Surrogate-model predictions

compound  functional  remark  work of separation [J/m²]
film of trigonal MgCl₂(0001) on rhombohedral GaF₃(0001)  ML-predicted r2SCAN+rVV10  -  0.15
P4mm PbTiO3(210) on F-43m CdSe(100)  ML-predicted r2SCAN+rVV10  -  0.76
film of hexagonal La(0001) on tetragonal AlInP₂(112) [zincblende (110)]  ML-predicted r2SCAN+rVV10  this method failed a lab check: work of separation  2.13
Cmcm Nb2B3(010) on P42/mnm IrO2(100)  ML-predicted r2SCAN+rVV10  -  5.02
Os(0001) on a W₅Si₃(101) (W5Si3 structure) substrate  ML-predicted r2SCAN+rVV10  this method has passed no lab check, and failed one on pairs that react  5.36
Ce(111) on TiSi-ended Ti5Si3(10−11) (Mn5Si3 structure)  ML-predicted r2SCAN+rVV10  this method has passed no lab check, and failed one on pairs that react  2.83
film of rhombohedral KErS₂(101̄1) on trigonal Er₂O₂Se(011̄1)  ML-predicted r2SCAN+rVV10  -  0.62
Fm-3m Pd(111) on Pnma PtSi(100)  ML-predicted r2SCAN+rVV10  -  3.85
film of orthorhombic Ru₅Si₃(010) on α-GaGeTe(0001)  ML-predicted r2SCAN+rVV10  this method failed a lab check: work of separation  0.87
film of orthorhombic BaMgF₄(010) on tetragonal LaCuOS(102)  ML-predicted r2SCAN+rVV10  -  0.76
P-6m2 NbN(10-10) on Cmcm CrB(021)  ML-predicted r2SCAN+rVV10  -  4.41
film of chalcopyrite ZnSnSb₂(110) on trigonal TiS₂(0001)  ML-predicted r2SCAN+rVV10  -  0.35
film of fcc Rh(111) on tetragonal Nb₂₁S₈(110)  ML-predicted r2SCAN+rVV10  -  5.22
film of hexagonal AgCoO₂(0001) on cubic K₂SiF₆(111)  ML-predicted r2SCAN+rVV10  -  0.35
film of cubic BaNbO₃(100) on orthorhombic RuB₂(110)  ML-predicted r2SCAN+rVV10  -  2.1
P-3m1 Co2AlSi2(0001) on R-3m YOF(0001)  ML-predicted r2SCAN+rVV10  this method failed a lab check: work of separation  0.58
film of hexagonal NiSb(0001) on β-ZrMo₂O₈(201̄)  ML-predicted r2SCAN+rVV10  this method failed a lab check: work of separation  1.82
P6/mmm ZrB2(0001) on P-3m1 CaI2(0001)  ML-predicted r2SCAN+rVV10  this method failed a lab check: work of separation  0.32
Pm-3m ErMg(110) on C2/m Nb6C5(11-1)  ML-predicted r2SCAN+rVV10  -  3.36
film of hexagonal Ti(101̄0) on fcc Au(111)  ML-predicted r2SCAN+rVV10  -  4.08
film of hexagonal BaNiO₃(101̄0) on rhombohedral La₄Ti₃O₁₂(0001)  ML-predicted r2SCAN+rVV10  -  1.01
P42/nmc ZrO2(001) on R-3 ZnPdF6(0001)  ML-predicted r2SCAN+rVV10  -  0.51
Pm-3m ZrRh3(111) on P-3m1 La2O2S(0001)  ML-predicted r2SCAN+rVV10  this method failed a lab check: work of separation  1.55
film of cubic YPd₃(111) on rock-salt HoAs(100)  ML-predicted r2SCAN+rVV10  -  2